At the ML-DFT (r2SCAN) level, F2Te (space group C2/m) (at 300 K) shows an isotopically pure lattice thermal conductivity of 1.70 W/(m K).